Surrogate-model predictions

crystal; symmetry; system; functional; pair binding energy (Cl_i^{+} + F_i^{+} -> (Cl_i-F_i)^{2+}, positive = bound) [eV]
β-Ga2O3; C2/m; Cl-F pair (Cl_i–F_i); ML-DFT-HSE06; 0.28